Estimated by a model fitted to DFT

Task: estimate the ML-estimated HSE06 result for a complex of Si-site Cd and Si-site vanadium in 4H-silicon carbide.
Answer: pairing energy (positive = bound) for neutral pair from neutral constituents 1.34 eV

Task: estimate the ML-predicted HSE06 result for C at a site normally held by Al next to interstitial Cu in α-Al2O3.
Answer: energy gain upon C_Al(-3) + Cu_i(-1) → C_Al–Cu_i(-4) 4.17 eV